# Approximate values from a learned model for known or invented materials

1. BaSmGaO4 (space group P212121), Sm on Ba's site, in the growth that favours it most: ML-r2SCAN with HSE06 band edges (remark: further charges may be stable) defect formation energy with EF halfway between the VBM and CBM 0.23 eV
2. InSe2 (space group P21/c), (100) surface: ML-r2SCAN+rVV10 E_surf 0.23 J m-2
3. monoclinic CaGa4O7(20-1)/hexagonal CuScO2(11-20) heterojunction: ML-r2SCAN+rVV10 with HSE06 band edges valence-band edge of CaGa4O7 above that of CuScO2 -1.96 eV
4. Pd(111) on top of HfGeO4(112) (scheelite type): ML-r2SCAN+rVV10 (remark: this method failed a lab check) interfacial cleavage energy 1.60 J m-2
5. SnAg2Te2S (space group #36), point defect W_Te: ML-r2SCAN+rVV10 with HSE06 band edges (remark: further charges may be stable) (0/-) level relative to the valence band maximum 0.46 eV
6. Cu(111) on B-ended HfB2(0001) (aluminium diboride structure): ML-r2SCAN+rVV10 (remark: this method failed a lab check) interfacial cleavage energy 4.08 J m-2
7. Im-3m Nb(100) on P4/nmm TaMoN(001): ML-r2SCAN+rVV10 (remark: this method failed a lab check) work of separation (WoS) 3.44 J m-2
8. ThBPO3N2(10-1) surface (space group #14): ML-r2SCAN+U+rVV10 ionisation energy 6.08 eV